Surrogate-model predictions

Task: estimate the ML-estimated r2SCAN+rVV10 result for the Hf₃Te₂ (001) [I4/mmm]/Co₂B (110) [I4/mcm] interface.
Answer: W_sep 1.56 J/m²

Task: estimate the ML-estimated r2SCAN+rVV10 result for I4/mmm WSi2(001) on P-6m2 NbN(10-12).
Answer: W_sep 4.01 J/m²

Q: What does ML-estimated r2SCAN+rVV10 give for the PtF₄ (010) [Fdd2]/InSe (0001) [R3m] interface?
A: The W_sep is 0.43 J/m².

Q: What does ML-estimated r2SCAN+rVV10 give for Fm-3m TaC(100) on P21/c LaTaO4(100) (remark: this method failed a lab check: work of separation)?
A: The W_sep is 0.89 J/m².

Q: What does ML-estimated r2SCAN+rVV10 give for the YSi₂ (001) [I4₁/amd]/Hf₃Ge₂ (111) [P4/mbm] interface?
A: The W_sep is 2.97 J/m².

Q: What does ML-estimated r2SCAN+rVV10 give for the C (110) [Fd3̄m]/SrMoO₄ (112) [I4₁/a] interface?
A: The W_sep is 0.9 J/m².

Q: What does ML-estimated r2SCAN+rVV10 give for the CuAu₃ (111) [Pm3̄m]/Pt₂Ge (112̄1) [P6̄2m] interface?
A: The W_sep is 2.48 J/m².

Q: What does ML-estimated r2SCAN+rVV10 give for the VIr₃ (111) [Pm3̄m]/Mo₂GaC (0001) [P6₃/mmc] interface?
A: The W_sep is 5.87 J/m².

Q: What does ML-estimated r2SCAN+rVV10 give for the NiS (101̄1) [R3m]/GdNbO₄ (010) [C2/c] interface (remark: this method failed a lab check: work of separation)?
A: The W_sep is 0.59 J/m².

Q: What does ML-estimated r2SCAN+rVV10 give for the interface between Sr (001) and Hf-terminated HfB₂ (0001) (remark: this method has passed no lab check, and failed one on pairs that react)?
A: The W_sep is 1.67 J/m².

Q: What does ML-estimated r2SCAN+rVV10 give for Fm-3m Ag(110) on P2/c ScTaO4(010) (remark: this method failed a lab check: work of separation)?
A: The W_sep is 0.7 J/m².

Q: What does ML-estimated r2SCAN+rVV10 give for the Ru (0001) [P6₃/mmc]/TlSbTe₂ (011̄2) [R3̄m] interface (remark: this method failed a lab check: work of separation)?
A: The W_sep is 2.1 J/m².